Estimates, from a fitted model

compound | ML-estimated fundamental gap [eV]
KAlS2 4.48
La4Cd3P2N2O11 3.40
P212121 NCl3 3.79
CsEuGeS4 1.83
Al3Mo(ClO2)3 3.72
Pnma SmTi0.4Ge0.6PO6 3.70
KNiH3 1.92
Cmcm RbNd2AgS3.6Te0.4 1.97
MgTa2S6 1.23
P63mc Ga0.05In0.95N 1.01
NdOI 4.45
CsHgAsO3 3.10
Bi2Mg3S7 1.59
Er2In3P5 1.32
Ca4Al3RuO12 1.59
Te0.98Se0.02 0.35